These calculated values have been blurred a little, so none is exact

With approximate HSE06, we obtain for the nearest-neighbour pair of one Nb atom in place of a host Hf atom and the Sc-on-Hf substitution in monoclinic HfO2 (remark: the host may rearrange around Sc_Hf(+1)) a binding energy (Fermi level at the host's own trapped hole's level) of 0.16 eV.